Surrogate-model predictions

[ML-predicted HSE06] wurtzite AlN, nearest-neighbor pair of a Mn interstitial and O substituting for N: binding energy for O_N(+1) + Mn_i(+1) → O_N–Mn_i(+2) = -0.55 eV
[surrogate HSE06] monoclinic HfO2, single Ba atom replacing Hf directly beside Sr at a site normally held by Hf: binding energy of the complex formed via Ba_Hf(0) + Sr_Hf(-2) → Ba_Hf–Sr_Hf(-2) = 1.03 eV
[ML-predicted HSE06] wurtzite ZnO (P63mc), 1NN complex of the Co interstitial with a single Cu atom replacing Zn: neutral-state association energy = 1.12 eV
[ML-estimated HSE06] sphalerite-type CdTe, W_Cd-V_Cd complex: binding energy (positive if they attract) (W_Cd(+2) + v_Cd(-2) → W_Cd–v_Cd(0)) = 1.13 eV
[ML-estimated HSE06] bixbyite Sc2O3, complex of a Cr interstitial and a Li interstitial: pair binding energy at total charge +2 = -0.12 eV
[surrogate HSE06] diamond, K_i defect paired with In occupying one C site at nearest-neighbour distance: energy gain upon In_C(-1) + K_i(+1) → In_C–K_i(0) = 1.41 eV
[surrogate HSE06] hexagonal La2O3, F on the O sublattice immediately neighbouring a single P atom replacing O: binding energy for F_O(+1) + P_O(+1) → F_O–P_O(+2) = 0.07 eV
[ML-predicted HSE06] zinc-blende ZnS, complex of carbon on the sulfur site and indium replacing a zinc atom: binding energy of the pair in charge state 0 = 0.96 eV
[estimated HSE06] bulk hexagonal BN, complex of scandium replacing a boron atom and a nickel atom at an interstitial site: fixed-charge binding energy for Sc_B(0) + Ni_i(0) → Sc_B–Ni_i(0) = 1 eV
[ML-predicted HSE06] zinc-blende GaAs, substitutional Lu on the Ga sublattice beside La on the Ga site: binding energy with pair and constituents neutral = -0.04 eV
[surrogate HSE06] α-quartz SiO2, Br_O substitution paired with a Cd_Si substitution: binding energy of the pair in charge state -1 = 3.28 eV
[surrogate HSE06] wurtzite GaN, Si at a site normally held by Ga next to one Cr atom in an interstitial position: defect-pair binding energy for Si_Ga(+1) + Cr_i(0) → Si_Ga–Cr_i(+1) = 0.25 eV
[estimated HSE06] fluorite CaF2, Ag substituting for Ca next to a N interstitial: binding energy (attraction positive) for Ag_Ca(-1) + N_i(-1) → Ag_Ca–N_i(-2) = -0.1 eV
[ML-estimated HSE06] fluorite CeO2, first-neighbour pair formed by a single Co interstitial and a single As atom replacing O: complex binding energy, As_O(-1) + Co_i(0) → As_O–Co_i(-1) = 0.67 eV
[ML-predicted HSE06] bixbyite In2O3 (Ia-3), Be on In's site next to a vacancy of In: energy lowering upon pairing, Be_In(0) + v_In(0) → Be_In–v_In(0) = 1.2 eV
[ML-estimated HSE06] germanium, Te occupying one Ge site in the first coordination shell of the Mn_i defect: pair binding energy (Te_Ge(+2) + Mn_i(0) → Te_Ge–Mn_i(+2)) = 0.16 eV